Estimates from a network trained on simulations (not first-principles results):

With ML-r2SCAN, we obtain for NpTi6Ni4Os2 (P-4) a Fermi-level spin polarization of 15 %.